A machine-learned model estimated all of the following values to approximate the stated functional; they are not calculations or measurements. Some random noise has been added.

System: the vacancy-dopant cluster B3SnV in diamond-cubic Ge (remark: all defects neutral); functional: ML-hybrid DFT (HSE06); cumulative binding energy: 0.81 eV.
Q: What is the ML-DFT (r2SCAN) interface segregation energy for the phosphorus-on-Si substitution at the interface between Ta2AlC and Si (111) (remark: an idealized interface)? A: -1.00 eV.
For the separation energy per unit area (after relaxation, impurity kept on the side that minimizes the energy) for the Hf (0001)/Mo-terminated Mo3Si (110) interface with nitrogen at an areal density of 12.9 nm^-2 (remark: this method has passed no lab check, and failed one on pairs that react), the ML-r2SCAN+rVV10 value is 3.32 J m-2.
Note on the Ti–Nb complex (Ti_Al–Nb_i) in corundum (alumina): binding energy (positive if they attract) (between neutral defects) with ML-hybrid DFT (HSE06) is 2.6 eV.
